None of the values below was calculated or measured; each is a machine-learned estimate of what the named method would yield. Some random noise has been added.

Entry for the 1NN complex of substitutional Co on the Sc site with an interstitial Mn atom in bixbyite Sc2O3: estimated HSE06 association energy (energy released on pairing, with all species neutral) = 1.8 eV.
We consider a defect pair in monolayer MoTe2 with Ag at a site normally held by Te next to a single As atom replacing Mo, for which the estimated HSE06 binding energy (cost of moving the two defects far apart, all species neutral) is 1.4 eV.
If estimated HSE06 is used for Bi occupying one Cu site and the Ni interstitial in adjacent positions in the cuprite Cu2O lattice, the resulting neutral binding energy (referenced to the two isolated neutral defects, positive if pairing is favoured) is about 1.8 eV.
We consider an interstitial Mo atom adjacent to the Sc_i defect in SnO, for which the estimated HSE06 binding energy (cost of moving the two defects far apart, all species neutral) is 0.41 eV.
As for an added H atom on top of the layer trapped at a vacancy left by a missing Se atom in monolayer WSe2, the defect-pair binding energy (all species neutral, positive for attraction) with estimated HSE06 comes out at 2.23 eV.
At the estimated HSE06 level, the pairing energy (isolated neutral defects minus neutral pair, positive if bound) for the nearest-neighbour pair of a single vanadium interstitial and Co at an interstitial site in InGaAs2 is 1.9 eV.
If you need the neutral-pair binding energy for a defect pair in SrTiO3 with a single Cl interstitial next to interstitial Ag, estimated HSE06 gives 2.9 eV.
Based on estimated HSE06, the binding energy for an extra Au atom between lattice sites and one Sc atom in an interstitial position on neighbouring sites in WSe2 (P63/mmc) (remark: all defects neutral) is estimated at 0.70 eV.
In this work, the neutral-pair binding energy for a single vanadium interstitial and the Cr-on-Cu substitution in adjacent positions in the cuprite Cu2O lattice at the estimated HSE06 level is 1.8 eV.
For Ge occupying one In site in the first coordination shell of substitutional La on the In site in crystalline InGaZnO4, with Ga and Zn ordered in rows (remark: all defects neutral), the estimated HSE06 binding energy is 0.58 eV.
For the pair binding energy (neutral charge states, negative if unbound) for interstitial Pt directly beside S at an interstitial site in wurtzite GaN, the estimated HSE06 value is 2.97 eV.
The estimated HSE06 number for the pair stabilization energy (energy saved by combining two neutral defects into a neutral complex) of a defect pair in zinc-blende BAs with substitutional Mg on the B site next to the Zr_i defect is 2.2 eV.
Evaluating the neutral-state binding energy for the W-on-B substitution adjacent to one Br atom in place of a host N atom in cubic BN with estimated HSE06 gives -0.7 eV.
